{"compound": "monoclinic Ba3PBr3", "space_group": "C2/m, No. 12", "method": "ML-r²SCAN+rVV10 shifted to the HSE06 gap", "index of refraction n for 589 nm light": 2.3}
{"compound": "monoclinic Na2Zr2TeS6", "space_group": "C2/m, No. 12", "method": "ML-r²SCAN shifted to the HSE06 gap", "index of refraction n for 589 nm light": 3.3}
{"compound": "monoclinic MnHCl2", "space_group": "C2/m, No. 12", "method": "ML-r²SCAN+U+rVV10 shifted to the HSE06 gap", "index of refraction n for 589 nm light": 1.8}
{"compound": "monoclinic C8H14Br2P2O2", "space_group": "P2_1/c, No. 14", "method": "ML-r²SCAN+rVV10 shifted to the HSE06 gap", "index of refraction n for 589 nm light": 1.8}